Surrogate-model predictions

| Compound | Theory | Remark | Work of separation W_sep [J/m2] |
|---|---|---|---|
| P-3m1 Ta2C(0001) on I222 Ag2BaSnSe4(010) | ML-r2SCAN+rVV10 | this method failed a lab check: work of separation | 2.49 |
| Mg(10-10) deposited on NdAlO3(0001) | ML-r2SCAN+rVV10 | this method failed a lab check: work of separation | 1.22 |
| FeNi3(110) deposited on Ca(110) | ML-r2SCAN+rVV10 | - | 2.78 |
| Ta2C(01-11) deposited on Hf3AlN(010) | ML-r2SCAN+rVV10 | - | 4.01 |
| CoGe(001) deposited on Pd(100) | ML-r2SCAN+rVV10 | - | 3.81 |
| Cd(0001) coating on MoB2(01−12) (rhombohedral MoB2 type) | ML-r2SCAN+rVV10 | this method has passed no lab check, and failed one on pairs that react | 2.13 |
| Rh(001) coating on YB2(10−11) (aluminium diboride type) | ML-r2SCAN+rVV10 | this method has passed no lab check, and failed one on pairs that react | 4.44 |
| LiGa(100) deposited on Pt2Si(100) | ML-r2SCAN+rVV10 | - | 2.56 |
| Zr(10-10) deposited on Rb2PtS2(011) | ML-r2SCAN+rVV10 | this method failed a lab check: work of separation | 1.34 |
| Co2Si(100) deposited on BaS(100) | ML-r2SCAN+rVV10 | this method failed a lab check: work of separation | 1.57 |
| RuAl(111) deposited on TaS2(0001) | ML-r2SCAN+rVV10 | - | 2.23 |
| Ti2O(0001) deposited on TiTc(111) | ML-r2SCAN+rVV10 | - | 5.21 |
| ZrTe2(0001) deposited on NbTe4(100) | ML-r2SCAN+rVV10 | - | 0.29 |
| Ta2Si(101) deposited on Cu3Ge(001) | ML-r2SCAN+rVV10 | - | 3.54 |
| FeNi3(110) deposited on YNi2(111) | ML-r2SCAN+rVV10 | - | 3.55 |
| Pnma Pt3Ge2(001) on Fm-3m YH2(111) | ML-r2SCAN+rVV10 | - | 1.81 |